Within ML-r2SCAN, the (10-17) surface of Mn5Rh4Pd [R-3m] is found to have an electron work function of 4.3 eV.

Within ML-r2SCAN, crystalline MoNbN2 on amorphous HfSiO4 with 7 O/nm² between them (remark: a learned potential made the glass) is found to have a rigid work of separation of 2.4 J/m².